| Crystal | Functional | Remark | φBn [eV] |
|---|---|---|---|
| WSSe monolayer (S side down) contacted by ZrC(100) | ML-r2SCAN+rVV10 with HSE06 band edges | this method failed a lab check | 0.20 |
| monolayer PbI2 on Au(100) | ML-r2SCAN+rVV10 with HSE06 band edges | this method failed a lab check | 0.24 |
| WS2 monolayer contacted by Ta(110) | ML-r2SCAN+rVV10 with HSE06 band edges | this method failed a lab check | 0.84 |
| GeSe monolayer contacted by TiTe2 | ML-r2SCAN+rVV10 with HSE06 band edges | this method failed a lab check | 1.62 |
| monolayer SnSe on WSi2(110) | ML-r2SCAN+rVV10 with HSE06 band edges | this method failed a lab check | 0.58 |
| monolayer GeSe on RuAl(110) | ML-r2SCAN+rVV10 with HSE06 band edges | this method failed a lab check | 0.87 |
| HfS2 monolayer contacted by Al(110) | ML-r2SCAN+rVV10 with HSE06 band edges | this method failed a lab check | 0.26 |
| SnSe2 monolayer contacted by Pt(110) | ML-r2SCAN+rVV10 with HSE06 band edges | this method failed a lab check | 0.12 |